These calculated values have been blurred a little, so none is exact.

For the Se-on-As substitutional defect at the interface of In0.5Al0.5As on (001)-oriented In0.5Ga0.5As (1.44·10¹⁴ at./cm²), the approximate r²SCAN energy change on moving the impurity from the main interface site to the As site in the bulk of In0.5Ga0.5As is -0.1 eV.
For the Al_{Zn}–H_{i} pair in sphalerite zinc telluride, the association energy ((Al_{Zn}-H_{i})^{••} formed from Al_{Zn}^{•} + H_{i}^{•}, energy cost of separating the pair) expected from approximate HSE06 is about -0.28 eV.
The table lists the approximate HSE06 dopant energy in bulk In0.5Ga0.5P relative to bulk GaAs for germanium sitting on gallium or indium sites where the In0.5Ga0.5P layer meets the underlying GaAs(001) (1.56·10¹⁴ at./cm²) as about 0.03 eV.
The predicted association energy ((F_{O}-Hf_{In})^{••} formed from F_{O}^{•} + Hf_{In}^{•}, energy cost of separating the pair) for the F_{O}–Hf_{In} pair in IGZO (P2/m, atomically ordered alloy), using approximate HSE06, is 0.1 eV.
Q: What is the approximate HSE06 association energy (neutral pair from neutral constituents, energy cost of separating the pair) for the Ta_{Hf}–V_{Hf} pair in ordered Hf0.5Zr0.5O2 (Pc, atomically ordered alloy) (remark: the host may rearrange around Ta_Hf–v_Hf(0); v_Hf(0) can rearrange into a lower defect; the host may rearrange around v_Hf(0); v_Hf can rearrange into a lower defect)? A: 2.49 eV.
The association energy (neutral pair from neutral constituents, energy cost of separating the pair) obtained with approximate HSE06 for the B_{Ge}–B_{Ge} pair in zinc-blende Si0.5Ge0.5 (atomically ordered alloy) is -1.46 eV.
For gallium sitting on aluminum or indium sites where the In0.5Al0.5As layer meets the underlying InP(001) (0.72·10¹⁴ at./cm²), the approximate r²SCAN impurity segregation energy (interface minus bulk In0.5Al0.5As) is -0.07 eV.
For the F_{N}–H_{i} pair in wurtzite gallium nitride, we find the approximate r²SCAN (+3/+1) CTL above the VBM to be 0.8 eV.
Here the (+1/−1) CTL above the VBM for F on O's site next to S on O's site in monoclinic HfO2 (P21/c) (remark: a level of F_O–S_O may be missing) is given by approximate r²SCAN as 4.04 eV.
Method: approximate HSE06+SOC; property: electron injection barrier shift; structure: Sn substituting for Si in atomic layer 2 of the interface between amorphous Ti0.50Si0.50 and Si (site 4, coordinated by 3 Ti and 3 Si, sample 16); value: about 0.11 eV.
For a system consisting of crystalline HfTaN2 on amorphous ZrO2 with 2 O/nm² between them (remark: a learned potential made the glass), the approximate r²SCAN rigid work of separation is about 4.4 J/m².
The (0/−2) CTL below the CBM that approximate HSE06 assigns to the Be_{Al}–V_{Al} pair in zinc-blende aluminum arsenide (F-43m) (remark: the host may rearrange around Be_Al–v_Al(0); Be_Al–v_Al can rearrange into a lower defect) is about 1.1 eV.
Within approximate r²SCAN, the migration energy in the (0 0 1) plane for diffusion of the Ge_{Si}-V_{Si} complex in 4H-silicon carbide (P6_3mc, 2- charge state, unpaired electrons: 2) comes to 2.85 eV.
Note on As_Ge at the a-Ti0.50(Si,Ge)0.50/Si0.5Ge0.5 contact (plane 4, site 3, 2 Ge + 2 Si neighbours, sample 22): segregation energy ΔE_seg vs. bulk with approximate HSE06+SOC is -0.36 eV.
For the energy of the highest-lying transition state in which the impurity atom moves for diffusion of the Ca_{Zn}-V_{Zn} complex in wurtzite zinc oxide (P6_3mc, 2- charge state), the approximate HSE06 value is about 0.48 eV.
Approximate r²SCAN+rVV10 predicts the unrelaxed W_sep for 1L SnO on an Ag (111) electrode to be about 1.3 J/m².
